Output of a DFT surrogate for real and hypothetical materials (not first-principles results).

- BaSe3(100) on an YOF(01-12) substrate, fit 2: ML-r2SCAN+rVV10 with HSE06 band edges Ev(BaSe3) - Ev(YOF) 2.44 eV
- orthorhombic InScBa2S5 (space group Cmc21), (001) facet: ML-r2SCAN+rVV10 γ_surf 0.75 J/m^2
- monoclinic RaGeF4 (space group C2): ML-r2SCAN+rVV10 effective mass of holes 3.9 mₑ
- monolayer InSe on Zn(0001): ML-r2SCAN+rVV10 with HSE06 band edges (remark: this method failed a lab check) electron injection barrier 0.21 eV
- amorphous tellurium magnesium oxide (Mg/(Te+Mg) = 0.43): ML-r2SCAN+rVV10 (remark: a learned potential made the glass) material density 4.85 g/cm³
- ReSi in contact with H-terminated diamond(001): ML-DFT (r2SCAN) interface energy E_int 2.30 J/m^2
- rhombohedral Bi6SiTe10 (space group R-3m): ML-DFT (r2SCAN) K0 23.1 GPa
- cubic Hg2AcCa (space group Fm-3m): ML-DFT (r2SCAN) (remark: without LO-TO splitting) highest phonon wavenumber at q = 0 (without LO–TO splitting) 129 cm^-1
- PdBi2/ML ZrNCl junction: ML-r2SCAN+rVV10 with HSE06 band edges (remark: this method failed a lab check) electron injection barrier 0.14 eV
- amorphous titanium strontium oxide (Sr/(Ti+Sr) = 0.31): ML-r2SCAN+rVV10 (remark: a learned potential made the glass) E 89 GPa
- amorphous Si46Sr37Al17 oxide: an ML model of a learned potential mass density ρm 3.29 g/cm³
- triclinic C20H10F10 (space group P-1): ML-r2SCAN+rVV10 me* 3.0 mₑ
- crystalline Ni3Tc gate electrode on a-ZrO2, with 2 O/nm² at the interface: ML-DFT (r2SCAN) (remark: a learned potential made the glass) rigid work of separation 2.33 J/m^2
- LaMnSbO6 (space group P-31c): ML-r2SCAN+U me* 7.6 mₑ
- amorphous Sn51Hf26Si14Al9 oxide: ML-r2SCAN+rVV10 (remark: a learned potential made the glass) E 123 GPa
- triclinic Ta3VSb4Pt4Se24 (space group P1): ML-r2SCAN+rVV10 estimated energy gap 0.21 eV
- WIr3 on AlGaSb2(001): ML-r2SCAN with HSE06 band edges (remark: this method failed a lab check) electron injection barrier 0.55 eV
- TlCl(100) covered by InP(110): ML-r2SCAN+rVV10 (remark: this method failed a lab check) work of interfacial separation 0.32 J/m^2
- orthorhombic Bi2Nb3Ta4Sc2N8 (space group Immm): ML-DFT (r2SCAN) G-modulus 71 GPa
- orthorhombic PbS3O10 (space group Pbcn), As_S center: ML-hybrid DFT (HSE06) (remark: further charges may be stable) (+/0) CTL above the VBM 1.53 eV
- monoclinic Ga2O3(100) covered by NbIr(100): ML-r2SCAN+rVV10 (remark: this method failed a lab check) work of interfacial separation 2.05 J/m^2
- WS2(0001) covered by Nb(111): ML-r2SCAN+rVV10 (remark: this method failed a lab check) work of interfacial separation 1.39 J/m^2
- cubic AlRuFeRh (space group F-43m), neutral V_Fe center, Fe-rich growth conditions: ML-DFT (r2SCAN) E_form 1.94 eV
- triclinic Tl8U2SeO12 (space group P-1), (011) facet, from the bulk band edges: ML-DFT (r2SCAN) VBM depth below vacuum 5.13 eV
- Cu(Be) alloy at 900 K: ML-DFT (r2SCAN) intergranular segregation free energy -0.39 eV
- monoclinic Zn2NiO3 (space group Cc): ML-DFT (r2SCAN) effective mass of holes 2.63 mₑ
- cubic Bi4Cu3Nd3 (space group I-43d): ML-DFT (r2SCAN) (remark: without LO-TO splitting) highest phonon wavenumber at q = 0 (without LO–TO splitting) 169 cm^-1
- tetragonal AgPCoO4 (space group I-4): ML-hybrid DFT (HSE06) high-frequency dielectric constant ε∞ 2.94
- a-Ta0.6Y0.4O2.1 on a ML MoTe2 substrate: ML-r2SCAN with hybrid band edges (remark: a learned potential made the glass; this method failed a lab check) electron barrier height 1.31 eV
- amorphous Ti80Nb20 oxynitride with 8% N: ML-r2SCAN+rVV10 (remark: a learned potential made the glass) energy of formation ΔEf -3.06 eV per atom
- orthorhombic VRhS3 (space group Imm2): ML-DFT (r2SCAN) free-carrier plasma frequency 1.41 eV
- monoclinic FeMoSi (space group C2/c), (100) facet: ML-DFT (r2SCAN) work function 4.37 eV